Estimated by a model fitted to DFT

## tetragonal Zr3Te (110)/face-centered cubic Al (100)
estimated r²SCAN+rVV10 results
separation work: 3.51 J/m²

## Im-3m Fe(100) on F-43m InAs(110)
estimated r²SCAN+rVV10 results
remark: this method failed a lab check: work of separation
separation work: 2 J/m²

## L12 Ni3Si (100)/monoclinic Nb2Se (001)
estimated r²SCAN+rVV10 results
separation work: 2.66 J/m²

## hexagonal Mg (0001)/hexagonal SrAg5 (0001)
estimated r²SCAN+rVV10 results
separation work: 1.75 J/m²

## tetragonal TiGa3 (001)/hexagonal La (0001)
estimated r²SCAN+rVV10 results
separation work: 2.63 J/m²

## cubic TiC (100)/cubic KBr (100)
estimated r²SCAN+rVV10 results
remark: this method failed a lab check: work of separation
separation work: 0.27 J/m²

## trigonal Hf2N2S (0001)/zircon-type ThSiO4 (100)
estimated r²SCAN+rVV10 results
separation work: 1.55 J/m²

## P63/mmc WB2(0001) on Im-3m V(100)
estimated r²SCAN+rVV10 results
separation work: 5.45 J/m²